Estimates from a network trained on simulations for known or invented materials (not first-principles results):

With ML-r2SCAN, we obtain for Cr<sub>3</sub>Si on a GaSb (100) substrate an interfacial energy of 2.03 J m-2.